Machine-learning estimates, not calculations

C-type Y2O3, Fe_Y-Si_Y complex
functional: ML-estimated HSE06
remark: shallow levels aren't counted
location of ε(-2/-3) above the valence band edge: 5.46 eV